{"compound": "Ba4 Ni2 Se1", "space_group": "Fd-3m", "method": "ML-r2SCAN meta-GGA", "vib. free energy (298 K) [meV atom⁻¹]": -79}
{"compound": "LiInTe2", "space_group": "I-42d", "method": "ML-r2SCAN+rVV10", "vib. free energy (298 K) [meV atom⁻¹]": -43}
{"compound": "Li1 O3 Rb1 Ti1", "space_group": "Pm", "method": "ML-r2SCAN meta-GGA", "vib. free energy (298 K) [meV atom⁻¹]": 32}
{"compound": "Ca1 Ni1 Si2", "space_group": "Cmcm", "method": "ML-r2SCAN meta-GGA", "vib. free energy (298 K) [meV atom⁻¹]": 7}